amorphous Ge24Ca8.5B4.4O63.1 / ML-r2SCAN+rVV10 (remark: a learned potential made the glass) / Young's modulus E 60 GPa
ordered Ag₂Sn₀.₁₂₅Si₀.₈₇₅O₃ in P1, (11̄3) surface / ML-DFT-r2SCAN / surface energy 0.65 J/m²
Al₀.₈Lu₀.₁₂Si₀.₀₈O₁.₅₄ glass / ML-r2SCAN+rVV10 (remark: a learned potential made the glass) / material density 3.98 g/cm3
NiPd₅ in C2/m / ML-DFT-r2SCAN / formation energy per atom 0.01 eV/atom
Zr2MnFe3 in P63/mmc / ML-r2SCAN, quasi-harmonic to first order / mean linear thermal expansion coefficient at room temperature from r2SCAN 9.0 ppm/°C
Ga₄Ag₂Se₂S₅ in P1̄ / ML-DFT-HSE06 / clamped-ion dielectric permittivity ε(∞) 5.79
Y₀.₄₆Ta₀.₃₃Ca₀.₂₁O₁.₇₂₅ glass / ML-r2SCAN with HSE06's shift (remark: a learned potential made the glass; this method failed a lab check) / predicted Tauc gap energy ET 5.13 eV
K2ReOBr5 in Pnma / ML-DFT-HSE06 / predicted bandgap energy 1.88 eV
Cu₃AsO₄ in P3̄m1 / ML-DFT-r2SCAN / high-frequency dielectric constant ε∞ (r2SCAN) 6.04
AlP(001) with a Nb overlayer / ML-DFT-r2SCAN / interface energy E_int 0.17 J/m²
Ga₅Ge₂₅Se₇₀ glass / ML-r2SCAN+rVV10 (remark: a learned potential made the glass) / ΔEf -0.21 eV/atom
diamond(110) with a TiNi₃ overlayer / ML-r2SCAN with HSE06 band edges (remark: this method failed a lab check) / φBn 4.39 eV
Bi(TeO3)F in P21/m / ML-DFT-r2SCAN / clamped-ion dielectric permittivity ε(∞) 4.02
Ta₂H₁₆C₁₄SO₄ in P1̄ / ML-r2SCAN+rVV10 / predicted bandgap energy 2.55 eV
1L ZrSe₂ in contact with PtTe₂ / ML-r2SCAN+rVV10 / Wad (unrelaxed) 0.28 J/m²
Sr4Sn4O11 in P1, interstitial Rh / an ML model of the study of a defect (r2SCAN, against HSE06's band edges) (remark: further charges may be stable) / defect formation enthalpy at mid-gap EF under the growth conditions most favourable to the defect 4.12 eV